Provenance: each value below was estimated by a machine-learned model emulating the named method, and none was calculated or measured. Some random noise has been added.

For a system consisting of CuPd(110) on PbF2(111) with 5.8e14 nitrogen atoms per square centimetre between them (remark: not checked against measurements), the ML-predicted DFT (r2SCAN) relaxed work of separation (cost per unit area of detaching the film, with the impurity on the more favourable face) is 0.11 J m⁻².
ML-predicted DFT (r2SCAN) puts the relaxed separation work (lower of the values for leaving the impurity on the film or on the substrate) for In(101) in contact with HfC(001) across an interface containing 5.1 atoms of sulfur per square nanometre (remark: not checked against measurements) at about 0.28 J m⁻².
System: a monovacancy with two S and one Zn substituted in its first shell in diamond-cubic germanium; functional: ML-predicted hybrid DFT (HSE06); total association energy (energy released when the vacancy and all dopants come together, all species neutral): about 5.3 eV.
Estimated relaxed interfacial work of separation for an overlayer of Ru(0001) on tetragonal zirconia-structured HfO2(001) with carbon at a dose of 2.6e14 cm^-2 at the buried interface (remark: this method failed a lab check: a work of adhesion's change between two substrates) (ML-predicted r2SCAN+rVV10): 1.5 J m⁻².
For Cu on Si's site next to interstitial Al in zinc-blende SiGe (F-43m, an ordered alloy), the complex binding energy (positive if bound) for neutral defects at the ML-predicted hybrid DFT (HSE06) level of theory is 2.57 eV.
Result for vanadium at an interstitial site in the interfacial region of Na (bcc)/Si(110) (remark: an idealized interface), ML-predicted DFT (r2SCAN) level, interface segregation energy: about -1.6 eV.
Entry for Ni on the La site adjacent to an O self-interstitial in hexagonal lanthanum oxide (P3̄m1): ML-predicted hybrid DFT (HSE06) Eb (energy cost of separating the pair) for neutral pair from neutral constituents = 0.2 eV.
